Li<sub>2</sub>Sn<sub>2</sub>O<sub>5</sub> (P4<sub>2</sub>/n)
functional: ML-HSE06 hybrid DFT
static relative permittivity: 9.3

Li6FeH6RuF6 (R-3)
functional: ML-r2SCAN meta-GGA
static relative permittivity: 9.2

TmLuO<sub>2</sub>(O<sub>2</sub>) (P-1)
functional: ML-r2SCAN meta-GGA
static relative permittivity: 12.5

SbCO3 (R-3m)
functional: ML-r²SCAN and r²SCAN+rVV10
static relative permittivity: 31.8

MgAl<sub>6</sub>Si<sub>2</sub>O<sub>14</sub> (Cmmm)
functional: ML-r2SCAN meta-GGA
static relative permittivity: 10.0

TaSi<sub>2</sub>I<sub>2</sub>O<sub>3</sub> (Pma2)
functional: ML-r²SCAN and r²SCAN+rVV10
static relative permittivity: 8.0

Ag<sub>4</sub>ZnO<sub>3</sub> (Cc)
functional: ML-r2SCAN meta-GGA
static relative permittivity: 12.7

Na2OsF7 (P1)
functional: ML-r2SCAN meta-GGA
static relative permittivity: 5.41